ML-r2SCAN+rVV10 gives BaLaCuZn (space group R3m) an energy of formation of -0.12 eV/atom.